crystal; space group; system; theory; remark; result
Ba6BiPRhI3; P1, triclinic; -; ML-r²SCAN+rVV10; -; E_form -1.39 eV per atom
In6PO12; R-3; -; ML-r2SCAN; without LO-TO splitting; maximum zone-center phonon frequency (no LO-TO splitting) 812 cm^-1
Zr4Ir3P (zirconium iridium phosphide); Pm-3m, cubic; (110) facet; ML-r2SCAN; -; electron work function 3.72 eV
Ge4ReBr4; C2/c, monoclinic; -; ML-r²SCAN+rVV10; -; electron band mass 0.82 mₑ
SrSbNiFeO6; P-1, triclinic; at 300 K; ML-r²SCAN+U; -; isotopically pure κph 5.2 W/(m·K)
LaCu2O4; C2/c; -; ML-r2SCAN; -; αV/3 at 300 K 7.0 ppm/K
SrLaNa5Cu2; P4/mmm; -; ML-r2SCAN; -; ωp 3.23 eV
SrMgTiAl2B2O10; P21, monoclinic; -; ML-r2SCAN; -; shear modulus 61 GPa
Ba3Ti4Si2 (barium titanium silicide); C2/m, monoclinic; -; ML-r2SCAN; -; shear modulus 18.1 GPa
ScAl2Rh3O9; R-3; -; ML-HSE06; -; estimated electronic band gap 3.57 eV
Cr(110)/La2SiO5(−101); -; -; ML-r²SCAN+rVV10 with HSE06 band edges; -; Schottky barrier Φn 2.13 eV
NiPdNbCu; I-4m2; -; ML-r2SCAN; -; E_form -0.15 eV per atom